B2Se6SrV [C2/c, #15] by ML-r2SCAN -> elastic constant C12 28 GPa
BaCd2O4Rb2 [P21/c, #14] by ML-r2SCAN -> r2SCAN gap without SOC 1.7 eV
AuN2Re [P63/mmc, #194] by ML-r2SCAN -> unscreened free-electron (Drude) plasma energy 2.6 eV
CoRh3Zn2 [Cmmm] by ML-r2SCAN -> largest local spin moment inside an integration sphere 2.5 μ_B